Values estimated by a neural network for possibly hypothetical materials

BeAl2SiN4 in I-4, temperature: 300 / ML-r²SCAN / isotopically pure average lattice thermal conductivity at 300 K (r2SCAN, BTE) 140 W/(m K)
AlGa2LaS6 in C2/c, monoclinic / ML-r²SCAN+rVV10 / bulk modulus 56 GPa
tetragonal Pr2O2Te (103)/orthorhombic CaPtO3 (010) / ML-r²SCAN+rVV10 with HSE06 band edges (remark: 4f levels left out) / valence band step from CaPtO3 to Pr2O2Te 1.5 eV
Al2In3Ru3 in P-62m, hexagonal / ML-r²SCAN / estimated E_gap 0.0 eV
glassy 39.9Y2O3–60.1BaO (mol%) / ML-r²SCAN with HSE06's shift (remark: a learned potential made the glass; this method failed a lab check) / estimated E_Tauc 4.4 eV
SnCuTe4 in P21/m, monoclinic / ML-r²SCAN+rVV10 / ΔE_f -0.1 eV per atom
ScAgO2 in R-3m, rhombohedral / ML-r²SCAN (remark: without LO-TO splitting) / maximum zone-center phonon frequency (no LO-TO splitting) 638 cm-1
PbLaNaO4 in P4/nmm, tetragonal, (1 0 2) facet, from the bulk band edges / ML-HSE / IP 6.4 eV
Ti2CaS4 in P-1, triclinic, (0 0 1) facet / ML-r²SCAN / surface energy σ 0.6 J/m2
bilayer VPS3 / ML-r²SCAN+rVV10 (remark: this method failed a lab check) / interlayer separation energy 0.26 J/m2
Bi2Pd8Te in P63mc, hexagonal / ML-HSE / estimated E_gap 0.0 eV
In0.25Ga0.75As0.3125Sb0.6875/In0.25Al0.75As0.375Sb0.625 on GaSb(001) / ML-HSE06+SOC (remark: this method failed a lab check) / conduction band step from In0.25Ga0.75As0.3125Sb0.6875 to In0.25Al0.75As0.375Sb0.625 0.7 eV
Ca2MnBr6 in R-3 / ML-r²SCAN+U+rVV10 / effective mass (holes) 4 m_0
Ni solute in Rh at 600 K / ML-r²SCAN / free energy of grain boundary segregation -0.2 eV
N3Co in Pnma, orthorhombic, (0 1 0) facet / ML-r²SCAN / surface energy σ 0.3 J/m2
NiCo3Si4 in P1, triclinic / ML-r²SCAN / ΔE_f -0.5 eV per atom
SnIn2Ta6 in P42/mnm, tetragonal / ML-r²SCAN / estimated E_gap 0.0 eV
Ru8HfSi7 in R-3m, rhombohedral / ML-r²SCAN / estimated E_gap 0.0 eV
CdSr2Ba3O6 in C2/m, monoclinic / ML-r²SCAN / electron effective mass m* 0.5 m_0
Pt3DySi2 in I4mm, tetragonal / ML-r²SCAN / bare plasma frequency ω_pl 4.1 eV
Mn4ScSi2 in Cmmm, orthorhombic, Mn_i diffusion, path: the easiest / ML-r²SCAN on a learned potential's paths / activation barrier for hopping 0.8 eV
CsC9 in P6/mmm / ML-r²SCAN / orientation-averaged linear expansion coefficient α(300 K) 12 10⁻⁶/K
monazite-type VNdO4, vanadium antisite on the Nd site / ML-DD-RSH-CAM (remark: further charges may be stable; 4f levels left out) / (+/0) donor level above the valence band 2.5 eV
glassy Ni21Si51N28 (density 3.014 g/cm³) / ML-r²SCAN+rVV10 (remark: a learned potential made the glass) / Young's modulus 211 GPa